Estimates for ideal, clean interfaces

Crystal; Theory; Remark; Result
copper(111)/Ca3GeO(110) stack; estimated r²SCAN+rVV10; this method failed a lab check: work of separation; ideal work of separation (W_sep) 1.9 J m⁻²
niobium(110)–Zr-ended strontium zirconate (010) (orthorhombic perovskite type) interface; estimated r²SCAN+rVV10; this method failed a lab check: a work of adhesion's change between two substrates; separation work 1.8 J m⁻²
Co2MnSn(100)/Sb2Te2Se(0001) stack; estimated r²SCAN+rVV10; this method failed a lab check: work of separation; ideal work of separation (W_sep) 1.8 J m⁻²
ZrW2(100)/Nb3Pt(100) stack; estimated r²SCAN+rVV10; -; ideal work of separation (W_sep) 6 J m⁻²
HoMg(110)/CaTi2O4(001) stack; estimated r²SCAN+rVV10; -; ideal work of separation (W_sep) 2 J m⁻²
diplatinum silicide (112)/chromium tetraboride (101) stack; estimated r²SCAN+rVV10; -; ideal work of separation (W_sep) 2.9 J m⁻²
I4/mcm Fe2B(101) on R-3m Pt2Te3(0001); estimated r²SCAN+rVV10; -; ideal work of separation (W_sep) 1.2 J m⁻²
niobium arsenide (001)/CsCuO(100) stack; estimated r²SCAN+rVV10; this method failed a lab check: work of separation; ideal work of separation (W_sep) 0.4 J m⁻²